Estimated by a model fitted to DFT

{"compound": "La₂BiO₂(103) (I4/mmm)/In₂Ge₂O₇(110) (C2/m) junction", "method": "surrogate r2SCAN+rVV10", "remark": "this method failed a lab check: work of separation", "work of separation per unit area [J m⁻²]": 1.52}
{"compound": "Immm V3B4(001) on F-43m InP(100)", "method": "surrogate r2SCAN+rVV10", "remark": "this method failed a lab check: work of separation", "work of separation per unit area [J m⁻²]": 3.44}
{"compound": "Ga(100) (Cmce)/HfRu(111) (Pm3̄m) junction", "method": "surrogate r2SCAN+rVV10", "work of separation per unit area [J m⁻²]": 3.97}
{"compound": "TiGa₃(101) (I4/mmm)/W₅Si₃(110) (I4/mcm) junction", "method": "surrogate r2SCAN+rVV10", "work of separation per unit area [J m⁻²]": 3.81}
{"compound": "Fm-3m Cu(110) on I4/mmm Ba2PbO4(001)", "method": "surrogate r2SCAN+rVV10", "remark": "this method failed a lab check: work of separation", "work of separation per unit area [J m⁻²]": 1.36}
{"compound": "Hf₂S(101̄2) (P6₃/mmc)/TaAs₂(201̄) (C2/m) junction", "method": "surrogate r2SCAN+rVV10", "work of separation per unit area [J m⁻²]": 3.55}
{"compound": "Ta₅Si₃(110) (I4/mcm)/YAlO₃(100) (Pnma) junction", "method": "surrogate r2SCAN+rVV10", "remark": "this method failed a lab check: work of separation", "work of separation per unit area [J m⁻²]": 2.1}
{"compound": "WP₂(010) (Cmc2₁)/PrCd(100) (Pm3̄m) junction", "method": "surrogate r2SCAN+rVV10", "work of separation per unit area [J m⁻²]": 3.07}
{"compound": "R-3m NaLuS2(10-14) on R-3m NaInS2(10-14)", "method": "surrogate r2SCAN+rVV10", "work of separation per unit area [J m⁻²]": 1.12}
{"compound": "LaPt₂(100) (Fd3̄m)/Cr₅B₃(101) (I4/mcm) junction", "method": "surrogate r2SCAN+rVV10", "work of separation per unit area [J m⁻²]": 3.64}
{"compound": "Ni₃P(101) (I4̄)/Ca₂Ge(100) (Pnma) junction", "method": "surrogate r2SCAN+rVV10", "remark": "this method failed a lab check: work of separation", "work of separation per unit area [J m⁻²]": 2.04}
{"compound": "PdTe(101̄0) (P6₃/mmc)/NaF(100) (Fm3̄m) junction", "method": "surrogate r2SCAN+rVV10", "remark": "this method failed a lab check: work of separation", "work of separation per unit area [J m⁻²]": 0.2}